Neural-network predictions for materials that may not exist

[ML-r2SCAN+rVV10] CaScCCl (P63mc): electron effective mass = 0.6 mₑ